Approximate values from a learned model for known or invented materials (not simulated directly).

- Ca1 Hg1 Li1 Lu1 S4 (No. 10): ML-DFT (PBEsol) enthalpy of formation -1.5 eV per atom
- In0.125Ga0.875As0.25P0.75/AlSb0.3125As0.6875 heterojunction, (001) orientation, at the in-plane lattice constant of Al0.75Ga0.25As: ML-HSE06 + SOC (remark: this method failed a lab check) valence band offset ΔE_v (positive if lower in AlAs0.6875Sb0.3125) -0.3 eV
- amorphous Hf54Ta32Sr14 oxynitride with 39% N: ML-r2SCAN+rVV10 (remark: a learned potential made the glass) elastic modulus 131 GPa
- Ga3 O14 Pb3 Si2 Ta1 (No. 150): ML-r2SCAN meta-GGA m_h 2.2 m₀
- SrPd2Sn (Pnma): ML-DFT (PBEsol) estimated E_gap 0.0 eV
- Ba in Ti at 400 K: ML-r2SCAN meta-GGA grain boundary segregation free energy -0.7 eV
- Mn2 Ti1 Y5 (No. 139): ML-r2SCAN meta-GGA ħω_p 2.0 eV
- calcium oxide (100) (Fm-3m)/Hf2N2S(01-11) (P-3m1) heterostructure: ML-r2SCAN+rVV10 with HSE06 band edges valence band offset ΔE_v (positive if lower in Hf2N2S) -2.0 eV
- crystalline HfOsC2 on amorphous Al2O3 with 4.5 O/nm² between them: ML-r2SCAN meta-GGA (remark: a learned potential made the glass) unrelaxed work of separation 2.6 J m-2
- Ba2 I1 K1 O6 (No. 225): ML-HSE06 hybrid DFT clamped-ion dielectric permittivity ε(∞) 3.2
- Cl6 Ga1 Rh1 (No. 14): ML-r2SCAN+rVV10 electron effective mass m* 5 m₀
- Co2MoIr4Rh2 (I4/mmm): ML-r2SCAN meta-GGA rigidity modulus 167 GPa